Surrogate-model predictions for possibly hypothetical materials.

formula	symmetry	method	luminous transmittance T_lum for a 10 nm thin film [%]
orthorhombic Cs2Mg6NbZnGe	Cmm2, #35	ML-r2SCAN meta-GGA	30.6
LiNb3V3Te6Se3	R-3	ML-r2SCAN meta-GGA	32.8
orthorhombic Ca4Mg5Sc15Pd24	Pmm2, #25	ML-r2SCAN meta-GGA	46.0
monoclinic Sr3Zn4Ga2	C2/m, #12	ML-r2SCAN meta-GGA	41.6
monoclinic CrInN2	P21/m, #11	ML-r2SCAN meta-GGA	42.8
orthorhombic TaPtS5	Cmcm, #63	ML-r2SCAN+rVV10	41.8
Zr5Ir5Pd6Au4	F222	ML-r2SCAN meta-GGA	16.4
orthorhombic Mn3Al3Ir4Pt3Rh3	Fmm2, #42	ML-r2SCAN meta-GGA	16.2
orthorhombic Y3Ni8Pt	Cmc21, #36	ML-r2SCAN meta-GGA	21.4
cubic MgIr2In	Fm-3m, #225	ML-r2SCAN meta-GGA	28.3
orthorhombic Ba4CuGa3	Pmm2, #25	ML-r2SCAN meta-GGA	35.2
tetragonal CeMn2Si2	I4/mmm, #139	ML-r2SCAN meta-GGA	24.6
Fe8CuSnAs24	P1	ML-r2SCAN meta-GGA	18.5
tetragonal AuSb3	P4/nmm, #129	ML-r2SCAN meta-GGA	15.6
orthorhombic Cs2Sr7Li2Bi5	Cmcm, #63	ML-r2SCAN+rVV10	48.8
hexagonal Zr5Bi3As	P63/mcm, #193	ML-r2SCAN meta-GGA	26.7
GeSb4	R-3m	ML-r2SCAN+rVV10	13.8
hexagonal La3PdGa3Si2	P-62m, #189	ML-r2SCAN meta-GGA	17.3
cubic HfCo4Ag	F-43m, #216	ML-r2SCAN meta-GGA	23.8
monoclinic La7Al15In2Ag5	C2/m, #12	ML-r2SCAN meta-GGA	19.2
cubic LiMgCo4	F-43m, #216	ML-r2SCAN meta-GGA	27.8
tetragonal Ca2PdAg	P4/mmm, #123	ML-r2SCAN meta-GGA	50.4
orthorhombic Mg2Zr3P4	Pnma, #62	ML-r2SCAN meta-GGA	35.4
Ca4Mg8Zn3Au3	P-1	ML-r2SCAN meta-GGA	34.1